Surrogate-model predictions

Compound, Functional, Remark, Work of separation [J/m²]
Ag2BaGeS4 (100) on a La3TaO7 (110) substrate, surrogate r2SCAN+rVV10, -, 0.97
Ru (0001) on a TbMg (110) substrate, surrogate r2SCAN+rVV10, -, 3.61
CuInO2 (11-20) on a SnO2 (110) substrate, surrogate r2SCAN+rVV10, -, 1.71
SrRuO3 (010) on a Mg3Sb2 (0001) substrate, surrogate r2SCAN+rVV10, this method failed a lab check: work of separation, 2.55